Machine-learning estimates for materials that may not exist (not simulated directly).

We ran ML-DFT (r2SCAN) on orthorhombic ordered Ba$_{0.375}$Sr$_{0.125}$Ca$_{0.5}$O [No. 52] and found that its strongest infrared line is 188 cm-1.

We ran ML-DFT (r2SCAN) on rhombohedral Sr$_{6}$LaSc(BO$_{3}$)$_{6}$ [No. 148] and found that its strongest infrared line is 1193 cm-1.

We ran ML-r2SCAN+rVV10 and r2SCAN on orthorhombic GdSeI [No. 59] and found that its strongest infrared line is 142 cm-1.

We ran ML-DFT (r2SCAN) on cubic ordered Ba$_{0.25}$Ca$_{0.75}$O [No. 221] and found that its strongest infrared line is 181 cm-1.

When orthorhombic BaGa$_{6}$N$_{8}$ [No. 44] is calculated with ML-DFT (r2SCAN), the strongest infrared line is 640 cm-1.

We ran ML-DFT (r2SCAN) on ZrOSe [P213] and found that its strongest infrared line is 450 cm-1.

We ran ML-DFT (r2SCAN) on triclinic Al$_{2}$TcIrO$_{7}$ [No. 2] and found that its strongest infrared line is 566 cm-1.

When tetragonal Mg$_{5}$MnO$_{6}$ [No. 108] is calculated with ML-r2SCAN+U and HSE06, the strongest infrared line is 363 cm-1.

We ran ML-r2SCAN and PBEsol+U on SrMn6Fe3Ge2S12 [P-1] and found that its strongest infrared line is 261 cm-1.

We ran ML-r2SCAN+U and HSE06 on triclinic YAlMo$_{2}$O$_{8}$ [No. 2] and found that its strongest infrared line is 604 cm-1.

We ran ML-r2SCAN and HSE06 on Ba3O2(O2) [C2/m] and found that its strongest infrared line is 162 cm-1.

When monoclinic Ag$_{2}$TiO$_{3}$ (silver titanate) [No. 15] is calculated with ML-DFT (r2SCAN), the strongest infrared line is 462 cm-1.